Surrogate-model predictions (not simulated directly).

hexagonal SrCu2Pd3 [#191], (10-10) facet | ML-RPBE | E_ad of N using RPBE 1.06 eV
Rh2MnGa [Fm-3m], (110) surface | an ML model of the study of adsorption in HSE06+D4 (starting from r²SCAN's structures) | H2O adsorption energy (HSE06+D4) -0.66 eV